Machine-learning estimates, not calculations

Task: estimate the surrogate HSE06 hybrid DFT result for a silicon–iron defect pair (Si_Hf–Fe_Hf) in monoclinic hafnium dioxide [P21/c].
Answer: Eb for neutral defects (energy released on pairing) 0.38 eV